ML-r2SCAN meta-GGA gives RhInAl6O (001) (No. 51) an E_surf of 0.66 J m-2.